Surrogate-model predictions

{"formula": "C", "sg": "Fd-3m", "case": "interstitial Cl next to interstitial Fe", "xc": "ML-predicted HSE06", "remark": "shallow levels aren't counted", "ε(-/0) − Ev [eV]": 4.65}
{"formula": "tetragonal rutile SnO2", "case": "Cu–N complex (Cu_Sn–N_O)", "xc": "ML-HSE06", "remark": "shallow levels aren't counted", "ε(-/0) − Ev [eV]": 2.01}